Estimated by a model fitted to DFT

monoclinic Al2O3(100)/ZnAl2Se4(100) stack / estimated r2SCAN+rVV10 / work of separation: 0.2 J/m²
P63/mmc Tm(0001) on P6/mmm NbB2(0001) / estimated r2SCAN+rVV10 / work of separation: 4.65 J/m²
P-3m1 BaMg2As2(10-11) on P-3m1 Hf2N2S(01-11) / estimated r2SCAN+rVV10 / work of separation: 0.78 J/m²
Im-3m Nb(100) on R3m MoS2(0001) / estimated r2SCAN+rVV10 (remark: this method failed a lab check: work of separation) / work of separation: 2.15 J/m²
ZrTe(10-10)/TiSi2(010) [Cmcm] stack / estimated r2SCAN+rVV10 / work of separation: 1.4 J/m²
Pm-3m YbHg(110) on P6/mmm LaZn5(11-21) / estimated r2SCAN+rVV10 / work of separation: 2.09 J/m²
ZnWO4(010)/MgO(100) stack / estimated r2SCAN+rVV10 / work of separation: 0.58 J/m²
Pnnm Ti2Se(110) on C2/m Nb2Se(100) / estimated r2SCAN+rVV10 / work of separation: 2.54 J/m²